Output of a DFT surrogate

At the ML-r²SCAN+rVV10 level, the (131) CdBaSiS4 surface [Ama2] shows an ionization potential of 5.87 eV. According to ML-r2SCAN, the (100) surface of Li4PdPuO6 [C2] has an ionization potential of 4.45 eV. At the ML-r2SCAN level, a (110) slab of AlO (aluminum monoxide) [Pnnm] shows an ionization potential of 5.43 eV. According to ML-r²SCAN+D4, the (210) surface of Nd3NS3 [Pnma] (remark: 4f levels left out) has an ionization potential of 4.86 eV. At the ML-r²SCAN+rVV10 level, the (11-22) surface of Pr2H8C7S2O4 [P63/mmc] (remark: 4f levels left out) shows an ionization potential of 5.50 eV. According to ML-r2SCAN, the (51-2) Ti23Zn12GeO60 surface [Cm] has an ionization potential of 7.18 eV. At the ML-r2SCAN level, the (001) surface of Cd2GeS4 [I-42m] shows an ionization potential of 6.20 eV. According to ML-r2SCAN, the (2-1-16) MnGeB2O6 surface [R-3] has an ionization potential of 6.18 eV. According to ML-r2SCAN, the (010) surface of Ca2Y2HfSi3O13 [P21/m] has an ionization potential of 5.95 eV. At the ML-r2SCAN level, the (11-20) Sm6TeO12 surface [R-3] (remark: 4f levels left out) shows an ionization potential of 4.40 eV. At the ML-r²SCAN+rVV10 level, the (010) Bi2S5 surface [P1] shows an ionization potential of 5.48 eV. According to ML-r²SCAN+rVV10, the (100) Ag2CuNa3As2 surface [C2/m] has an ionization potential of 2.83 eV.